According to ML-r2SCAN, YLi3Ga2 [C2/m] has a plasma energy ħω_p of 3.51 eV.

At the ML-r2SCAN level, Sc6BS5 [C2/m] shows a modulus of rigidity of 72 GPa.